Estimates, from a fitted model

Columns: ML-estimated melting point [K]; ML-estimated volume modulus [GPa]; ML-estimated volume per atom [Å^3]
Sn2CsI5, 645 12.0 41.6
Zr3C, 2233 124 18.72
In2GaSb3, 822 50.0 32.2
O2Ru7, 1707 266 12.58
CrMoSi, 2086 218 13.21
Ti0.95Ta0.05 [P6/mmm], 1770 111 17.48
Rh3Hg2SGe, 1106 115 17.22
LiCSO, 639 25.0 14.03
Au3Sc2Na6Br21, 602 14.4 30.7
Fe2InBr7, 709 15.3 28.8
CdRb3H5, 654 12.0 21.9
BaBrCl, 1115 31.6 31.3
InGe, 471 48.5 25.0
Co4Si [R-3m], 1447 205 11.00
Al2S, 1251 66 18.57
Sn2F, 636 40.3 22.5